Task: estimate the ML-r2SCAN+rVV10 result for Ga$_{19.5}$In$_{14.9}$Zn$_7$O$_{58.6}$ glass (remark: a learned potential made the glass).
Answer: Young's modulus 108 GPa

Task: estimate the ML-r2SCANh result for ZnSnSe3 (C2221).
Answer: static dielectric constant 10.2

Q: What does an ML model of a learned potential give for SiTeSe glass (atomic ratio Si:Te:Se = 26:25:49)?
A: The density is 3.69 g/cm³.

Task: estimate the ML-HSE06, on the structure from r2SCAN+rVV10 result for ordered GaSb$_{0.75}$As$_{0.25}$ (P$\bar{4}$3m).
Answer: electronic permittivity in HSE06 13.7